Estimates, from a fitted model

Each compound, then its ML-estimated band gap [electron-volts]
cerium cadmium silver sulfide CeCdAgS3 (No. 62) is 2.04
Sb11Si6Y3 is 0.43
SnCl1.97Br0.03 is 3.85
scandium tantalum oxide ScTaO4 is 5.13
SeRuO4 is 1.67
La4In2Ge4Se17 is 1.72
K3SbO4 is 3.66
TlPS2 is 2.41
Rb7Li3Y3FeCl22 is 3.46
beryllium gallium sulfide Be2Ga2S5 is 3.65
Ca(LaO2)2 (No. 15) is 5.16
BaLa2Ti3As2Se13 is 0.89
tin cobalt oxide Sn0.79Co0.21O2 (No. 136) is 2.87
lead strontium sulfide Pb0.3Sr0.7S is 2.19
Cs7Os2H2 is 1.33
AlBiI0.6Br5.4 (No. 2) is 2.48
Dy3BMoO9 is 3.42
CsTbCdSe2.4S0.6 is 2.57
lithium potassium bromide Li0.9K0.1Br is 7.26
rubidium vanadium silver oxide Rb2VAgO4 is 2.85
Ba2CdSbO6 is 3.23
scandium indium telluride ScInTe3 is 0.72
SrCoSeO is 1.49
H1.4Sn0.6 is 3.72